Estimates, from a fitted model

For each compound: ML-estimated formation enthalpy [eV/atom]; ML-estimated bulk modulus B [gigapascals]; ML-estimated Youngs modulus [GPa]
F4RbY -3.99, 48.5, 58
K2MgTe2 -1.21, 18.5, 19.8
CuZr3 -0.14, 101, 114
Br13Ca2Fe3 -1.21, 14.2, 19.8
AgPt2Tl -0.13, 150, 119
Eu0.5Be0.5O -3.14, 123, 169
Nd6Hf6H2C2O23 -3.34, 147, 156
ordered Ba0.5Sr1.5ClF3 -3.91, 57, 70
CeSnSe -1.47, 62, 90
GeTi2 -0.65, 134, 216
F24Pb3Ru2Sr5 -3.11, 58, 63
LiGaH4 -0.14, 10.0, 18.3
Mn3MoNiO7 -1.92, 122, 112
PrTaO4 -3.52, 156, 178
Rh2S12Se3Y6Zn3 -1.63, 76, 91
GaH4Rb -0.23, 10.1, 14.7